## CsAg3Sb2Cl13 (#4)
ML-HSE results
estimated E_g: 0.09 eV

## Cd deposited on AlSb (001)
ML-r²SCAN results
areal energy density of the interface: 0.48 J m-2